| formula | space group | functional | logarithmic volume derivative of the magnetic moment |
|---|---|---|---|
| SrMnWO6 | P21/c | ML-r²SCAN+U | 0.29 |
| trigonal RhGa₃MnKSe₂O₁₄ | P3m1 | ML-DFT-r2SCAN | 0.14 |
| orthorhombic Rh₂IrCr | Pmm2 | ML-DFT-r2SCAN | 2.03 |
| monoclinic CoVLa₂O₈ | P2₁/m | ML-r²SCAN+U | 0.36 |